# Output of a DFT surrogate for known or invented materials

GaN covered by a-Tm0.8Ca0.2O1.4 by ML-r2SCAN with hybrid band edges (remark: a learned potential made the glass; this method failed a lab check; 4f levels left out) => electron barrier 1.4 eV
4H-SiC covered by a-Ti0.8Zn0.2O1.8 by ML-r2SCAN with hybrid band edges (remark: a learned potential made the glass; this method failed a lab check) => electron barrier -0.3 eV
amorphous Zr0.7La0.3O1.85 on monolayer MoSe2 by ML-r2SCAN with hybrid band edges (remark: a learned potential made the glass; this method failed a lab check) => electron barrier 2.3 eV
amorphous Au0.9Nb0.1O1.6 on GaN by ML-r2SCAN with hybrid band edges (remark: a learned potential made the glass; this method failed a lab check) => electron barrier 0.4 eV
3C-SiC covered by a-Hf0.9P0.1O2.05 by ML-r2SCAN with hybrid band edges (remark: a learned potential made the glass; this method failed a lab check) => electron barrier 2.5 eV
ML MoS2 covered by a-Hf0.9Si0.1O2 by ML-r2SCAN with hybrid band edges (remark: a learned potential made the glass; this method failed a lab check) => electron barrier 2.4 eV
amorphous Ga0.8Al0.2O1.5 on 4H-SiC by ML-r2SCAN with hybrid band edges (remark: a learned potential made the glass; this method failed a lab check) => electron barrier -0.8 eV
4H-SiC covered by a-Sc0.7P0.3O1.8 by ML-r2SCAN with hybrid band edges (remark: a learned potential made the glass; this method failed a lab check) => electron barrier 1.8 eV
GaAs covered by a-La0.6Si0.4O1.7 by ML-r2SCAN with hybrid band edges (remark: a learned potential made the glass; this method failed a lab check) => electron barrier 2.6 eV
ML MoS2 covered by a-Sn0.9Si0.1O2 by ML-r2SCAN with hybrid band edges (remark: a learned potential made the glass; this method failed a lab check) => electron barrier -1.3 eV
amorphous Be2Tm2O5 on 3C-SiC by ML-r2SCAN with hybrid band edges (remark: a learned potential made the glass; this method failed a lab check; 4f levels left out) => electron barrier 3.3 eV
ML MoTe2 covered by a-BaO by ML-r2SCAN with hybrid band edges (remark: a learned potential made the glass; this method failed a lab check) => electron barrier 2.2 eV
4H-SiC covered by a-P0.7Sc0.3O2.2 by ML-r2SCAN with hybrid band edges (remark: a learned potential made the glass; this method failed a lab check) => electron barrier 3.6 eV
SiGe3 covered by a-Si0.9P0.1O2.05 by ML-r2SCAN with hybrid band edges (remark: a learned potential made the glass; this method failed a lab check) => electron barrier 3.9 eV
GaSb covered by a-Tb0.7Zr0.3O1.65 by ML-r2SCAN with hybrid band edges (remark: a learned potential made the glass; this method failed a lab check; 4f levels left out) => electron barrier 2.1 eV
SiGe covered by a-AlBO3 by ML-r2SCAN with hybrid band edges (remark: a learned potential made the glass; this method failed a lab check) => electron barrier 3.0 eV